Machine-learning estimates, not calculations

Compound, Theory, Remark, Work of separation [J/m²]
cubic Cs2TeBr6 (100) covered by SiO2 (001) (P4_32_12), ML-estimated r2SCAN+rVV10, -, 0.89
hexagonal AlN (10-10) covered by fcc Pb (100), ML-estimated r2SCAN+rVV10, this method failed a lab check: work of separation, 0.97
L10 NbIr (110) covered by tetragonal Ti2N (111), ML-estimated r2SCAN+rVV10, -, 5.08
hexagonal Zr3Al3C5 (0001) covered by fcc Cu (100), ML-estimated r2SCAN+rVV10, -, 2.83